Estimates for ideal, clean interfaces

Q: What does estimated r2SCAN+rVV10 give for Cr(110) on a Ga-terminated Ti₂GaC(0001) substrate (remark: this method has passed no lab check, and failed one on pairs that react)?
A: The work of separation is 3.8 J/m².

Task: estimate the estimated r2SCAN+rVV10 result for the cubic AuZn(100)/anti-ThCr2Si2-type Gd₂BiO₂(001) interface.
Answer: work of separation 2.5 J/m²